Rough figures, taken from calculations and perturbed at random

According to approximate HSE06, the nearest-neighbour configuration of O at an interstitial site and Sn at a site normally held by Hf in monoclinic HfO2 has a transition level above valence band (0/-2) of 2.49 eV.

According to approximate HSE06, Ge on Al's site next to Y on Al's site in α-Al2O3 has a thermodynamic charge transition level (+1/-1) from the valence band of 5.98 eV.

According to approximate HSE06, W on Hf's site next to Y on Hf's site in HfZrO4 (Pc) (an ordered alloy) (remark: some electrons of W_Hf–Y_Hf(-5) may be the host's own; W_Hf–Y_Hf(-5) may not be converged; some electrons of W_Hf(-4) may be the host's own) has a pair binding energy (W_Hf(-4) + Y_Hf(-1) → W_Hf–Y_Hf(-5)) of -0.37 eV.

According to approximate HSE06, a complex of S at a N site and interstitial N in 2H-AlN (remark: S_N–N_i(+4) has rearranged away from the named sites; S_N–N_i(+4) may not be converged) has a binding energy for S_N(+1) + N_i(+3) → S_N–N_i(+4) of -0.57 eV.

At the approximate HSE06 level, the nearest-neighbour configuration of the B_Si substitutional defect and substitutional P on the Si site in Si-I shows a binding energy for E_F pinned at mid-gap of 0.07 eV.

At the approximate r2SCAN level, diffusing Pt interstitials, q = +2 in SiC (P63mc) (4H) shows a rate-limiting migration barrier (within the (0 0 1) plane) of 1.79 eV.